These calculated values have been blurred a little, so none is exact.

The value we adopt for the approximate r²SCAN (VASP, relaxed, k points: 4) segregation energy from the bulk of sample 2 of the junction between Si0.5Ge0.5 and amorphous Ti0.33(Si,Ge)0.67 with B in place of Ge (atomic layer 1, site 3, first coordination shell: 1 Ti, 2 Ge, 1 Si) is about 0.57 eV.
According to approximate r²SCAN (VASP, relaxed), the segregation energy from the bulk for Sn for Si in plane 4 (site 1, with 4 Si as neighbours) at a contact of amorphous Zr0.50Si0.50 on Si, sample 2 equals about -0.01 eV.
Entry for the B_Si defect coordinated to 1 Ti and 3 Si at site 2 in plane 2 of Si/a-Ti0.50Si0.50 junction sample 16: approximate r²SCAN (VASP, relaxed, k points: 4) segregation energy from the bulk = -0.62 eV.
Q: What is the approximate r²SCAN (Ansatz, on VASP's structure) segregation energy from the bulk for As for Si in the film (site 11, with 4 Ti and 3 Si as neighbours) at a contact of amorphous Ti0.50Si0.50 on Si, wide sample 5? A: about -0.4 eV.
Density functional theory with approximate r²SCAN (VASP, relaxed) puts the segregation energy from the bulk for S in a void of the film (site 3, with 4 Ti, 2 Ge and 1 Si as neighbours) at a contact of amorphous Ti0.62(Si,Ge)0.38 on Si0.5Ge0.5, sample 3 at about -1.7 eV.
Density functional theory with approximate r²SCAN (VASP, unrelaxed) puts the segregation energy from the bulk for substitutional As on Si site 2 (2 Ge and 2 Si neighbors) in layer 3 of the a-Ti0.62(Si,Ge)0.38/Si0.5Ge0.5 interface (sample 1) at -0.8 eV.
What does approximate HSE06 (Ansatz, unrelaxed) give for the segregation energy from the bulk of Al_Si at the a-Ni0.50Si0.50/Si contact (plane 2, site 3, 4 Si neighbours, sample 4)? about -0.3 eV.
According to approximate HSE06 + spin-orbit coupling, the segregation energy from the bulk for the Ga_Si defect coordinated to 2 Ti and 4 Si at site 4 in plane 2 of Si/a-Ti0.50Si0.50 junction sample 9 equals -1.70 eV.
Based on approximate HSE06 + spin-orbit coupling, the segregation energy from the bulk for the As-doped a-Ti0.50(Si,Ge)0.50/Si0.5Ge0.5 contact (sample 22, dopant on Ge site 3 in plane 5, with 2 Ge and 2 Si neighbors) is estimated at -0.47 eV.
Density functional theory with approximate r²SCAN (VASP, relaxed, spin orbit: False) puts the segregation energy from the bulk for In_Si at the a-Ti0.50Si0.50/Si contact (plane 2, site 1, 4 Si neighbours, sample 19) at -1.7 eV.
The value we adopt for the approximate HSE06 (VASP, unrelaxed) segregation energy from the bulk of wide sample 1 of the contact of amorphous Ti0.50Si0.50 on silicon with Si replaced by Ga at plane 3, site 1 (4 Si neighbours) is about -1.23 eV.
The approximate r²SCAN (VASP, relaxed) functional places the segregation energy from the bulk for B in a void of the film (site 1, with 2 Ti and 1 Ge as neighbours) at a contact of amorphous Ti0.50(Si,Ge)0.50 on Si0.5Ge0.5, sample 2 at about 0.2 eV.
The entry for P for Si in plane 1 (site 1, with 1 Ti, 1 Ge and 2 Si as neighbours) at a contact of amorphous Ti0.50(Si,Ge)0.50 on Si0.5Ge0.5, sample 3 records the approximate r²SCAN (VASP, unrelaxed, cells: 4, k points: 2) segregation energy from the bulk as about -1.0 eV.
The short answer is that the approximate r²SCAN (VASP, relaxed) segregation energy from the bulk for As for Si in the film (site 8, with 3 Ti, 1 Ge and 1 Si as neighbours) at a contact of amorphous Ti0.50(Si,Ge)0.50 on Si0.5Ge0.5, sample 7 is about -1.30 eV.
The table lists the approximate HSE06 (VASP, unrelaxed) segregation energy from the bulk for the in-film In-on-Si substitution with 8 Ti and 2 Si neighbours at the a-Ti0.50Si0.50-on-Si contact (site 22, wide sample 4) as about -0.67 eV.
Checked the approximate HSE06 + spin-orbit coupling segregation energy from the bulk for In for Si in plane 2 (site 3, with 1 Mo and 4 Si as neighbours) at a contact of amorphous Mo0.33Si0.67 on Si, sample 1 and got -1.99 eV.
In approximate HSE06 + spin-orbit coupling, the segregation energy from the bulk associated with B for Si in plane 2 (site 1, with 4 Si as neighbours) at a contact of amorphous Ni0.50Si0.50 on Si, sample 1 is about -0.69 eV.
Approximate r²SCAN (VASP, relaxed, k points: 4) predicts the segregation energy from the bulk for a-Ti0.50Ge0.50/Ge contact sample 2 with interstitial B in the film (site 1, neighbors: 3 Ti, 5 Ge) to be 0.6 eV.
